Task: estimate the ML-DFT-r2SCAN result for BaCu2Pt2 (space group I4/mmm, no. 139).
Answer: interband ε2 (1 eV) 19.4

Task: estimate the ML-DFT-r2SCAN result for Rh4IrPt7 (space group P-3m1, no. 164).
Answer: interband ε2 (1 eV) 55.2

Task: estimate the ML-r2SCAN+rVV10 result for Pt3VSe4 (space group R3m).
Answer: interband ε2 (1 eV) 16.4

Q: What does ML-DFT-r2SCAN give for NaBaNb2O6 (space group Fm-3m, no. 225)?
A: The interband ε2 (1 eV) is 0.215.

Q: What does ML-DFT-r2SCAN give for YMgInSn (space group Pmmm)?
A: The interband ε2 (1 eV) is 26.7.

Q: What does ML-DFT-r2SCAN give for BaCa3Au2 (space group C2/m, no. 12)?
A: The interband ε2 (1 eV) is 32.1.

Q: What does ML-DFT-r2SCAN give for ScPdAs (space group P-62m, no. 189)?
A: The interband ε2 (1 eV) is 18.6.

Task: estimate the ML-DFT-r2SCAN result for Nb6Mo5In (space group Immm).
Answer: interband ε2 (1 eV) 60

Q: What does ML-r2SCAN+rVV10 give for La2BiSb2 (space group P6_3mc, no. 186)?
A: The interband ε2 (1 eV) is 15.1.

Q: What does ML-DFT-r2SCAN give for NaZn4In6 (space group P-6m2, no. 187)?
A: The interband ε2 (1 eV) is 85.

Q: What does ML-DFT-r2SCAN give for Mn2CoAl (space group I-4m2, no. 119)?
A: The interband ε2 (1 eV) is 27.1.

Task: estimate the ML-DFT-r2SCAN result for YNi2Pb (space group Fm-3m).
Answer: interband ε2 (1 eV) 28.1